Estimated by a model fitted to DFT

ML-r²SCAN+rVV10 predicts that Re(0001) on NaF(110) (rock salt structure) (remark: this method failed a lab check: a work of adhesion's change between two substrates) has a work of separation W_sep of 0.5 J m⁻².

ML-r²SCAN+rVV10 predicts that Li (110)/ZrSi (111) has a work of separation W_sep of 1.6 J m⁻².